A fitted model's guesses for materials that may not exist (not first-principles results):

With ML-r²SCAN+rVV10, against HSE06's band edges, we obtain for an interstitial F atom in Ag2GeO2S (space group No. 36) a trap depth of the deepest defect level, relative to the nearest band edge of 0.484 eV.
With ML-r²SCAN, against HSE06's band edges, we obtain for a Ni-for-Cu substitution in ordered RbCuTe0.5S0.5 (space group No. 59) a trap depth of the deepest defect level, relative to the nearest band edge of 0.70 eV.